Estimated by a model fitted to DFT

formula & space group & case & method & remark & result \\
\hline
InP & F-43m & Ge migration by the interstitial mechanism, zinc-blende, charge 0 & ML-HSE06 & - & migration barrier 0.88 eV \\
α-quartz SiO2 & P3221 & Sn on Si's site next to interstitial Cr & surrogate HSE06 & shallow levels aren't counted & transition level above valence band (-1/-2) 7.48 eV \\
monoclinic HfO2 & P21/c & Mn on Hf's site next to interstitial F & surrogate HSE06 & - & binding energy (positive if they attract) (Fermi level at mid-gap) 0.21 eV \\
bixbyite In2O3 & - & beryllium substitutional on indium complexed with a magnesium substitutional on indium & surrogate HSE06 & - & binding energy (positive if they attract) (Fermi level at mid-gap) 0.24 eV \\
YOF & R-3m & Fe migration by the vacancy mechanism, rhombohedral, on Y's site, paired with a vacancy of Y, charge -2 & estimated r2SCAN & - & migration barrier 3.1 eV \\
monoclinic ZrO2 & - & copper substitutional on zirconium complexed with a tellurium substitutional on oxygen & ML-predicted HSE06 & - & binding energy (positive if they attract) (Cu_Zr(-1) + Te_O(+2) → Cu_Zr–Te_O(+1)) 3.42 eV \\
rutile TiO2 & P4_2/mnm & niobium substitutional on titanium complexed with a tungsten substitutional on titanium & ML-HSE06 & shallow levels aren't counted & transition level above valence band (+2/+1) 3 eV \\
Si & - & substitutional platinum complexed with an interstitial chlorine atom & ML-HSE06 & - & binding energy (positive if they attract) (Fermi level at mid-gap) 0.96 eV \\
GaAs & - & potassium substitutional on gallium complexed with a vacant gallium site & surrogate HSE06 & - & binding energy (positive if they attract) (K_Ga(-1) + v_Ga(-2) → K_Ga–v_Ga(-3)) 0.82 eV \\
2H-MoS2 & - & yttrium substitutional on molybdenum complexed with an interstitial nickel atom & ML-estimated HSE06 & - & binding energy (positive if they attract) (Y_Mo(-1) + Ni_i(+1) → Y_Mo–Ni_i(0)) 0.74 eV \\
beta-Si3N4 & - & barium substitutional on silicon complexed with a gallium substitutional on silicon & estimated HSE06 & shallow levels aren't counted & transition level below conduction band (0/-1) 4.63 eV \\
ordered Hf0.5Zr0.5O2 & Pc & vacant zirconium site complexed with an interstitial lithium atom, an ordered alloy & surrogate HSE06 & - & binding energy (positive if they attract) (v_Zr(0) + Li_i(+1) → v_Zr–Li_i(+1)) 1.71 eV \\
diamond (C) & - & substitutional vanadium complexed with an interstitial beryllium atom & surrogate HSE06 & shallow levels aren't counted & transition level above valence band (0/-1) 4.39 eV \\
tetragonal SrTiO3 & I4/mcm & lutetium substitutional on strontium complexed with a sodium substitutional on strontium & estimated HSE06 & - & binding energy (positive if they attract) (Lu_Sr(+1) + Na_Sr(-1) → Lu_Sr–Na_Sr(0)) -0.13 eV \\
wurtzite GaN & P63mc & Mg on Ga's site next to Zr on Ga's site & surrogate HSE06 & - & binding energy (positive if they attract) (Mg_Ga(-1) + Zr_Ga(+1) → Mg_Ga–Zr_Ga(0)) 0.54 eV \\
rhombohedral LaAlO3 & R-3c & interstitial indium (In_i) diffusion, +3 charge state & ML-r2SCAN & - & migration barrier 1.27 eV \\
zircon-type ZrSiO4 & I4_1/amd & vacancy-mediated carbon diffusion on the oxygen sublattice, -2 charge state & estimated r2SCAN & - & migration barrier 3.92 eV \\
cuprite Cu2O & Pn-3m & interstitial platinum (Pt_i) diffusion, +2 charge state & ML-estimated r2SCAN & - & migration barrier 1.05 eV \\
theta-Al2O3 & - & germanium substitutional on aluminum complexed with a lithium substitutional on aluminum & estimated HSE06 & shallow levels aren't counted & transition level above valence band (+2/+1) 0.06 eV \\
InGaZnO4 & P2/m & N on O's site next to Ta on In's site, an ordered alloy & surrogate HSE06 & shallow levels aren't counted & transition level below conduction band (+2/+1) 2.12 eV \\
MgO & Fm-3m & N on O's site next to interstitial F & ML-estimated HSE06 & shallow levels aren't counted & transition level above valence band (-1/-2) 3.18 eV \\
Ge & - & substitutional barium complexed with a native germanium interstitial & estimated HSE06 & shallow levels aren't counted & transition level above valence band (+2/0) 0.3 eV \\
zinc-blende CdTe & F-43m & Li on Cd's site next to Ti on Cd's site & ML-estimated HSE06 & shallow levels aren't counted & transition level above valence band (+1/0) 1.09 eV \\
monoclinic Ga2O3 & - & sodium substitutional on gallium complexed with a vacant oxygen site & surrogate HSE06 & shallow levels aren't counted & transition level above valence band (+2/+1) 0.5 eV \\